Approximate values: calculated results with some random noise added.

Our approximate r2SCAN estimate of the three-dimensional migration energy for v_Co-mediated Ti_Co diffusion in hcp cobalt metal is 0.5 eV.
For the impurity segregation energy (interface minus bulk In0.5Ga0.5P) of Mg in place of Al, Ga or In at the interface of In0.5Al0.5P on In0.5Ga0.5P(001) (1.55×10¹⁴ per cm²), approximate r2SCAN yields about 0.01 eV.
Going by approximate PBE0, the Ec − ε(2+/4+) for a pair made of a F dopant on an O site and a N vacancy defect in Si2N2O (disilicon dinitride oxide) (Cmc21) (remark: F_O–v_N(+4) may not be converged; F_O–v_N can rearrange into a lower defect; at or just beyond a band edge in HSE06) should be about 7.2 eV.
For diffusion of interstitial N in zircon-type hafnium(IV) silicate (q = +3), the approximate r2SCAN three-dimensional migration energy is 2.58 eV.
Next is the Mo Σ5(210) GB with one vacancy at its large-volume site and another at its small-volume site, where approximate r²SCAN (VASP, on a learned potential's structure, cutoff ev: 450, mesh ang: 32, semicore: True) puts the segregation energy normalized by the number of defects at about -2.38 eV.
Within the approximate r²SCAN+rVV10 approximation, the unrelaxed work of adhesion for monolayer MoSe2 on Fe(110) takes the value about 1.96 J m⁻².
For 1L-tungsten sulfoselenide/1L-antimony triiodide, the conduction band discontinuity ΔEc (positive if higher in WSeS) at the approximate r²SCAN+rVV10 with HSE06 band edges level of theory is 0.23 eV.
[approximate HSE06 + spin-orbit coupling] The conduction band discontinuity ΔEc (positive if higher in Si0.84375Ge0.15625) for the junction between germanium and SiGe (Ge fraction 0.15625), strained to Si0.25Ge0.75 (001) is -0.7 eV.
What does approximate r2SCAN give for the E(dopant in In0.5Ga0.5P) − E(dopant in GaAs) of F as an interstitial at the interface of In0.5Ga0.5P on GaAs(001) (1.56×10¹⁴ per cm²)? -0.11 eV.
The approximate HSE06 functional places the binding energy of the complex (energy released on pairing) for neutral defects for a pair made of a Zr dopant on a Si site and a Si vacancy defect in low quartz (silicon(IV) oxide) (remark: Zr_Si–v_Si can rearrange into a lower defect) at 2.3 eV.
